Surrogate-model predictions for known or invented materials (not first-principles results):

Bi4CuSe7 (P-3m1, No. 164) / ML-r2SCAN+rVV10 / ρλ figure of merit along the worst transport axis: 114 ×10⁻¹⁶ Ω m²
MoMnGaC (P-6m2, No. 187) / ML-DFT-r2SCAN / ρλ figure of merit along the worst transport axis: 45 ×10⁻¹⁶ Ω m²
In9Co2IrRu3 (I4/mmm, No. 139) / ML-DFT-r2SCAN / ρλ figure of merit along the worst transport axis: 34 ×10⁻¹⁶ Ω m²
ZnW2Au9 (P4/mmm, No. 123) / ML-DFT-r2SCAN / ρλ figure of merit along the worst transport axis: 20 ×10⁻¹⁶ Ω m²
Si3Ni4Al2 (C2/m) / ML-DFT-r2SCAN / ρλ figure of merit along the worst transport axis: 20 ×10⁻¹⁶ Ω m²
SrRhPtB2 (I-4m2, No. 119) / ML-DFT-r2SCAN / ρλ figure of merit along the worst transport axis: 25 ×10⁻¹⁶ Ω m²
CaLaNi10 (Pmmm) / ML-DFT-r2SCAN / ρλ figure of merit along the worst transport axis: 16 ×10⁻¹⁶ Ω m²
Zn4Co6SbMo2Pt (P4/mmm, No. 123) / ML-DFT-r2SCAN / ρλ figure of merit along the worst transport axis: 54 ×10⁻¹⁶ Ω m²
Zr4MnMo3 (P4/mmm, No. 123) / ML-DFT-r2SCAN / ρλ figure of merit along the worst transport axis: 20 ×10⁻¹⁶ Ω m²
SrNi2Sn2 (P4/nmm, No. 129) / ML-DFT-r2SCAN / ρλ figure of merit along the worst transport axis: 29 ×10⁻¹⁶ Ω m²
Mg2Ni3PtSb4 (P-4m2, No. 115) / ML-DFT-r2SCAN / ρλ figure of merit along the worst transport axis: 19 ×10⁻¹⁶ Ω m²
Mg3Pd4Si (I4/mmm) / ML-DFT-r2SCAN / ρλ figure of merit along the worst transport axis: 11 ×10⁻¹⁶ Ω m²
BaLa2GeN (Immm, No. 71) / ML-r2SCAN+rVV10 / ρλ figure of merit along the worst transport axis: 41 ×10⁻¹⁶ Ω m²
AlCrMn (I212121) / ML-DFT-r2SCAN / ρλ figure of merit along the worst transport axis: 60 ×10⁻¹⁶ Ω m²
Y3Sb2P4 (C2/m, No. 12) / ML-DFT-r2SCAN / ρλ figure of merit along the worst transport axis: 128 ×10⁻¹⁶ Ω m²
In4Sn3 (R-3m) / ML-DFT-r2SCAN / ρλ figure of merit along the worst transport axis: 12 ×10⁻¹⁶ Ω m²
DyIrAl11 (C2/m, No. 12) / ML-DFT-r2SCAN / ρλ figure of merit along the worst transport axis: 18 ×10⁻¹⁶ Ω m²
Ba2Pd3CuP4 (P-4m2, No. 115) / ML-DFT-r2SCAN / ρλ figure of merit along the worst transport axis: 46 ×10⁻¹⁶ Ω m²
TiNb3S6 (Pm, No. 6) / ML-r2SCAN+rVV10 / ρλ figure of merit along the worst transport axis: 275 ×10⁻¹⁶ Ω m²
Y4Mn3Si2SnIr (R3m) / ML-DFT-r2SCAN / ρλ figure of merit along the worst transport axis: 67 ×10⁻¹⁶ Ω m²
As2BiTe (R3m, No. 160) / ML-r2SCAN+rVV10 / ρλ figure of merit along the worst transport axis: 11 ×10⁻¹⁶ Ω m²
La12Y3Al14In3 (R3m, No. 160) / ML-DFT-r2SCAN / ρλ figure of merit along the worst transport axis: 48 ×10⁻¹⁶ Ω m²
U2Ti7Ge2C2 (C2) / ML-DFT-r2SCAN / ρλ figure of merit along the worst transport axis: 49 ×10⁻¹⁶ Ω m²
MgRhGe4 (I4/mcm, No. 140) / ML-DFT-r2SCAN / ρλ figure of merit along the worst transport axis: 27 ×10⁻¹⁶ Ω m²
CaAuAg2 (I4/mmm) / ML-r2SCAN+rVV10 / ρλ figure of merit along the worst transport axis: 16 ×10⁻¹⁶ Ω m²
La2In2Ge (Cmcm, No. 63) / ML-DFT-r2SCAN / ρλ figure of merit along the worst transport axis: 99 ×10⁻¹⁶ Ω m²
NiTePd2 (P-6m2, No. 187) / ML-r2SCAN+rVV10 / ρλ figure of merit along the worst transport axis: 16 ×10⁻¹⁶ Ω m²
YIrAuAl4 (P4/mmm, No. 123) / ML-DFT-r2SCAN / ρλ figure of merit along the worst transport axis: 30 ×10⁻¹⁶ Ω m²
CaMg5ScSn4 (P42/mnm, No. 136) / ML-DFT-r2SCAN / ρλ figure of merit along the worst transport axis: 82 ×10⁻¹⁶ Ω m²
W2Si3Ga (P4/mmm, No. 123) / ML-DFT-r2SCAN / ρλ figure of merit along the worst transport axis: 39 ×10⁻¹⁶ Ω m²
NaY4Th3N7 (Immm, No. 71) / ML-DFT-r2SCAN / ρλ figure of merit along the worst transport axis: 27 ×10⁻¹⁶ Ω m²
Li2Mg14V5Mo3 (I4/mcm, No. 140) / ML-DFT-r2SCAN / ρλ figure of merit along the worst transport axis: 56 ×10⁻¹⁶ Ω m²